Surrogate-model predictions

ML-estimated r2SCAN+rVV10 predicts that hexagonal NdGa2 (0001) on a CdI2-type PdTe2 (0001) substrate has an interface separation energy of 2.59 J/m^2.

ML-estimated r2SCAN+rVV10 gives tetragonal PaAs2 (001) on a cubic Laves phase YPt2 (110) substrate an interface separation energy of 2.36 J/m^2.

ML-estimated r2SCAN+rVV10 gives P6422 TaSi2(0001) on Pbcn FeAl3Si2(110) an interface separation energy of 2.96 J/m^2.

ML-estimated r2SCAN+rVV10 gives Immm CsS(101) on Fm-3m KF(100) an interface separation energy of 0.19 J/m^2.

ML-estimated r2SCAN+rVV10 predicts that cubic Sc3InN (100) on a cubic MgTe2 (100) substrate (remark: this method failed a lab check: work of separation) has an interface separation energy of 2.73 J/m^2.

ML-estimated r2SCAN+rVV10 predicts that the interface between Ti (0001) and Zr-terminated 211 MAX-structured Zr2SnC (0001) (remark: this method has passed no lab check, and failed one on pairs that react) has a work of interfacial separation per unit area of 3.91 J/m^2.

ML-estimated r2SCAN+rVV10 predicts that monoclinic Nb6C5 (021) on a cubic HfW2 (111) substrate has an interface separation energy of 4.76 J/m^2.

ML-estimated r2SCAN+rVV10 predicts that Pnma PtSi(100) on Fm-3m RbH(100) (remark: this method failed a lab check: work of separation) has an interface separation energy of 1.03 J/m^2.

ML-estimated r2SCAN+rVV10 predicts that orthorhombic perovskite NaMgF3 (010) on a cubic InP (110) substrate has an interface separation energy of 0.33 J/m^2.

ML-estimated r2SCAN+rVV10 gives body-centered cubic Nb (110) on an orthorhombic PbBr2 (001) substrate (remark: this method failed a lab check: work of separation) an interface separation energy of 1.62 J/m^2.

ML-estimated r2SCAN+rVV10 predicts that tetragonal Nb4N5 (100) on a tetragonal TaTe4 (100) substrate has an interface separation energy of 0.95 J/m^2.

ML-estimated r2SCAN+rVV10 predicts that Fm-3m ErSb(100) on I-42d AgGaSe2(101) (remark: this method failed a lab check: work of separation) has an interface separation energy of 0.77 J/m^2.